Machine-learning estimates, not calculations

We ran ML-HSE06 on C on O's site next to Zn on Zr's site in monoclinic ZrO2 (P21/c) and found that its binding energy (positive if they attract) (C_O(+4) + Zn_Zr(-2) → C_O–Zn_Zr(+2)) is 3.7 eV.

We ran estimated HSE06 on the (Ni_{i}–Cu_{i}) defect complex in α-quartz germanium(IV) oxide and found that its binding energy (positive if they attract) (Cu_i(+1) + Ni_i(+1) → Cu_i–Ni_i(+2)) is -0.53 eV.

We ran ML-estimated HSE06 on the (O_{i}–Mn_{i}) defect complex in monoclinic hafnium(IV) oxide and found that its binding energy (positive if they attract) (Mn_i(+2) + O_i(-2) → Mn_i–O_i(0)) is 1.59 eV.

When the (P_{O}–Mo_{Al}) defect complex in alpha-aluminum(III) oxide (R-3c) is calculated with ML-HSE06, the binding energy (positive if they attract) (Mo_Al(+1) + P_O(-1) → Mo_Al–P_O(0)) is 1.91 eV.